Estimates, from a fitted model

# ML-estimated volume per atom [Å³]; ML-estimated energy of formation [eV/atom]; ML-estimated θ_D [kelvin]; ML-estimated Young's modulus [gigapascals]; ML-estimated thermal conductivity [W m⁻¹ K⁻¹]
VGeH7C3NO5 | 9.8 -0.90 360 36.0 1.69
TiGeIr | 15.1 -0.78 320 219 4.58
Li2GeW3O8 | 10.6 -2.07 440 183 4.39
Ba4LiV3O12 | 15.3 -2.99 340 81 1.84
Tb3Cd3IrO7F5 | 13.4 -2.77 330 121 2.03
Fe2H10C12S2O11 | 11.2 -0.63 310 26.8 2.06
PH10C3ClO3 | 10.1 -0.58 300 16.9 1.64
Ca3Mn0.13Ni1.87O6 | 11.8 -2.35 440 148 2.73
CsPbCBrO3 | 22 -1.61 170 29.5 0.71
InC4N2H6O2 | 10.5 -0.38 290 24.2 2.28
BrC5H11O2S | 10.1 -0.31 280 17.2 1.58
SnSiH6 | 14.0 0.17 250 20.4 2.87
Er4InRh2Ge4 | 19.9 -0.92 280 138 6.0
DyRu2Pb3O9 | 14.0 -1.66 280 108 1.50
Cl4F5OPTe | 21 -1.61 160 13.5 0.85
YNaS2O6 | 13.8 -2.24 360 58 2.03
Y2S12MoIr3 | 19.7 -0.97 280 89 6.5
K3In3P4O16 | 13.8 -2.45 410 86 2.63
Y2GeN2O2 | 14.7 -2.30 430 143 6.0
Sc5Tl2 | 23 -0.42 270 93 3.40
AlTi6Au2C6N4 | 11.1 -0.84 510 233 13.0
Ca3Be2P4Na10O20 (space group P-1, No. 2) | 11.9 -2.73 520 95 1.68
Li5Fe2TeRhO10 | 9.6 -1.84 520 148 2.67
Ba4AlN3O (space group Pbca, No. 61) | 21 -1.41 220 62 1.06
YBe13 | 9.5 -0.18 1000 270 59
Cu2SnI6 | 35 -0.39 130 24.0 1.14
RbZrI3 | 38 -1.31 130 22.4 0.61
Cs2Nb3AsSO19 | 17.7 -1.76 260 42.4 1.19
Y2GaB13P4H10O29 | 10.8 -2.26 490 76 2.80
Ca2P3 (space group Immm) | 22 -1.04 430 95 3.81
C5Br5NO (space group P21/c, No. 14) | 21 0.05 140 10.7 1.36
HfSn2F8 | 16.1 -3.04 220 41.9 0.83